Predictions of a model fitted to DFT for materials that may not exist

ML-r2SCAN meta-GGA predicts that a (010)-oriented Ag$_3$AsSe$_4$ surface (#31) (from the bulk band edges) has a valence band maximum below the vacuum level of 5.43 eV.

ML-r2SCAN meta-GGA predicts that a (010)-oriented MgY$_4$Si$_5$O$_{17}$ surface (#8) (from the bulk band edges) has a valence band maximum below the vacuum level of 6.46 eV.

ML-r2SCAN meta-GGA gives the (010) surface of Lu2Si2O7 (Pnma) (from the bulk band edges) a valence band maximum below the vacuum level of 5.63 eV.

ML-HSE06 hybrid DFT predicts that a (023)-oriented MgVCl$_4$ surface (#10) (from the bulk band edges) has a valence band maximum below the vacuum level of 6.75 eV.